The numbers that follow are not calculations or measurements: all are machine-learned estimates of what the specified method would give. Some random noise has been added.

Property: pair binding energy (energy of the isolated neutral defects minus that of the neutral pair); system: a pair of adjacent defects in ML MoSe₂ comprising nitrogen at a site normally held by Se and an adsorbed silver atom; ML-HSE06 value: 2.29 eV.
Based on ML-HSE06, the binding energy Eb (positive if bound) for neutral defects for Ag at the Ga position next to an interstitial C atom (Ag_Ga–C_i) in 3C-GaP is estimated at 1.34 eV.
The ML-r2SCAN+rVV10 functional places the impurity-modified work of separation for the Ag(111)-on-WB(112) interface carrying titanium at 10.4 atoms per nm² (remark: this method has passed no lab check, and failed one on pairs that react) at about 3.2 J m⁻².
We consider NiAl(110) deposited over 14.1 atoms of silicon per square nanometre on ZrSi(111) (remark: this method has passed no lab check, and failed one on pairs that react), for which the ML-r2SCAN+rVV10 work of adhesion (energy per area to part the interface into relaxed surfaces, leaving the impurity where the energy is lower) is 2.6 J m⁻².
Next is a single platinum interstitial where Ni₃Si meets SiGe(001) (remark: an idealized interface), where ML-r2SCAN puts the interface segregation energy (referenced to the dopant inside the semiconductor, negative if the best interface site attracts it) at about -2.03 eV.
The short answer is that the ML-HSE06 pair binding energy (neutral pair from neutral constituents, energy released on pairing) for a Hf interstitial complexed with a C atom occupying a Zn lattice site in cubic zinc selenide is 4.2 eV.
The ML-HSE06 functional places the pair binding energy (neutral pair from neutral constituents, > 0 is attractive) for the $\mathrm{Zr_{Si}}$-$\mathrm{Re_{Si}}$ complex in 4H-SiC (P6$_{3}$mc) at 0.52 eV.
The value we adopt for the ML-r2SCAN film-substrate work of separation (including relaxation, with the impurity remaining on the surface where it is more stable) of Cr(110)/rutile-structured GeO₂(110) with chlorine impurities at 2.8e14 cm⁻² between film and substrate (remark: not checked against measurements) is 0.1 J m⁻².
Applied to a vacancy decorated with three Be on adjacent substitutional sites in Si after capturing the fluorine interstitial, ML-HSE06 gives the trap binding energy (last interstitial only, all species neutral, positive if trapped) as 3.56 eV.
We report the ML-r2SCAN interfacial segregation energy (energy at the preferred interface site, taking the semiconductor interior as zero) for the titanium interstitial at the plane of contact between PtAl₂ and Si(110) (remark: an idealized interface) as -2.79 eV.
